Machine-learning estimates, not calculations

4H-SiC, Bi_C-O_i complex | estimated HSE06 | binding energy at E_F = the conduction band's bottom 0.7 eV